| compound | functional | remark | estimated Tauc gap [eV] |
|---|---|---|---|
| a-Te₀.₇₇La₀.₁₇Zr₀.₀₆O₁.₉₁₅ | ML-r2SCAN with HSE06's shift | a learned potential made the glass; this method failed a lab check | 3.70 |
| amorphous Zr67Si33 oxide | ML-r2SCAN with HSE06's shift | a learned potential made the glass; this method failed a lab check | 5.35 |
| amorphous Ge11Te72Se17 | ML-r2SCAN with HSE06's shift | a learned potential made the glass; this method failed a lab check | 0.66 |
| amorphous Ni56Al26La9Y9 oxide | ML-r2SCAN with HSE06's shift | a learned potential made the glass; this method failed a lab check | 4.38 |